{"formula": "TlMo3Sr3", "sg": "P6_3/m, no. 176", "xc": "ML-r2SCAN", "33 component of the elastic stiffness tensor in Voigt notation [GPa]": 98}
{"formula": "PtPTe", "sg": "P21/c", "case": "at 300 K", "xc": "ML-r2SCAN", "median lifetime of the phonons responsible for heat conduction [ps]": 38.9}